Estimated by a model fitted to DFT

Calculations on the hexagonal BaAg<sub>5</sub>(11-21)/cubic PdCu<sub>3</sub>(110) interface with surrogate r2SCAN+rVV10 yield a work per unit area to separate the interface into two free surfaces of 2.43 J m-2.
Calculations on the orthorhombic Cu<sub>2</sub>SnTe<sub>3</sub>(010)/tetragonal Ti<sub>2</sub>N(111) interface with surrogate r2SCAN+rVV10 yield a work per unit area to separate the interface into two free surfaces of 2.42 J m-2.
Calculations on the hexagonal Pr(0001)/tetragonal AgYTe<sub>2</sub>(100) interface with surrogate r2SCAN+rVV10 (remark: this method failed a lab check: work of separation) yield a work per unit area to separate the interface into two free surfaces of 1.48 J m-2.
Calculations on the orthorhombic Sr<sub>2</sub>Sn(001)/orthorhombic Sr<sub>2</sub>PdO<sub>3</sub>(001) interface with surrogate r2SCAN+rVV10 yield a work per unit area to separate the interface into two free surfaces of 0.87 J m-2.